A fitted model's guesses for real and hypothetical materials (not calculations)

| Crystal | Functional | Remark | Work of separation W_sep [J m-2] |
|---|---|---|---|
| bilayer WFeCl5 | ML-r2SCAN+rVV10 | this method failed a lab check | 0.21 |